GaCo2Sr (R-3m, rhombohedral)
functional: ML-DFT (r2SCAN)
CIELAB lightness L*: 74.8

Pt2AgZn12C (P3m1, trigonal)
functional: ML-DFT (r2SCAN)
CIELAB lightness L*: 83.3

Ir5Ni2Co2 (C2/m, monoclinic)
functional: ML-DFT (r2SCAN)
CIELAB lightness L*: 88.0

Sc2Cu3Mo4 (P63/mmc)
functional: ML-DFT (r2SCAN)
CIELAB lightness L*: 82.0